Machine-learning estimates

Mg2BiSn2 (P4/mbm, tetragonal) by ML-r²SCAN -> highest plasma frequency ωp in any direction 7.23 eV
YAu2Sb (R3m) by ML-r²SCAN -> single-crystal elastic constant C12 87 GPa
Cu2RuIr2 (Cmcm, orthorhombic) by ML-r²SCAN+rVV10 -> quasi-static Q_LSPR (−ε1/ε2) at 633 nm 0.38
RbCdAuS2 (Pcca) by ML-r²SCAN, of the electrons alone, at long wavelengths -> real part of the refractive index 2.16
Pd (111)/TaN (10−10) (tungsten carbide structure) stack by ML-r²SCAN+rVV10 (remark: this method failed a lab check) -> Wad (capped at 2γ_metal) 2.56 J/m2
CaAsSb (C2) by ML-r²SCAN -> max. longitudinal piezo coefficient d 5.3 pC/N
C10H12O14Gd2 (P-1) by ML-r²SCAN+rVV10 -> linear pressure coefficient of Eg -4 meV/GPa
Ti3Bi34Te6S4 (Cmm2, orthorhombic) by ML-r²SCAN+rVV10 -> single-crystal elastic constant C33 50 GPa
BiBa2O4 (C2/m, monoclinic) by ML-r²SCAN -> R(550 nm) 10.6 %
Sr3Sn2ZrN6 (C2/m) by ML-r²SCAN shifted to the HSE06 gap -> long-wavelength index of refraction 2.60
Ga7TlAs8 (F-43m, cubic) by ML-r²SCAN -> largest squared electromechanical coupling factor for thickness-shear vibration 0.8 %
ScGa5FeP4Se3 (Pmm2, orthorhombic) by ML-r²SCAN -> magnetic moment 0.000 μB/atom